Formula & Symmetry & Method & Remark & Result \\
\hline
HoCd/a-HfO$_{2}$ interface & - & ML-r2SCAN & a learned potential made the glass & work of separation W$_{sep}$ without relaxation 3.11 J/m2 \\
In0.5625Al0.4375As/In0.5Al0.5As0.6875Sb0.3125 on InAs(001) & - & ML-HSE06 + SOC & this method failed a lab check & valence band offset ΔE$_{v}$ (positive if lower in In$_{0.5}$Al$_{0.5}$As$_{0.6875}$Sb$_{0.3125}$) -0.17 eV \\
Zr2Ge2N & P63/mmc & ML-r2SCAN & - & shear modulus of elasticity 65 GPa \\
ZrPtAg & P-62c & ML-r2SCAN & - & intrinsic resistivity at 300 K 39.9 uOhm cm \\
NaCrTiO$_{4}$ & Pmc2$_{1}$, orthorhombic & ML-HSE06 & - & clamped-ion dielectric permittivity ε(∞) 4.53 \\
Ba$_{3}$Cu$_{2}$Ge$_{2}$ & Immm, orthorhombic & ML-r2SCAN & - & intrinsic resistivity at 300 K 114 uOhm cm \\
YRuOCl$_{4}$ & C2/m, monoclinic & ML-HSE06 & - & predicted band gap E$_{g}$ 1.48 eV \\
NaAlSn$_{3}$O$_{8}$ & P6$_{3}$mc, hexagonal & ML-HSE06 & - & predicted band gap E$_{g}$ 3.92 eV \\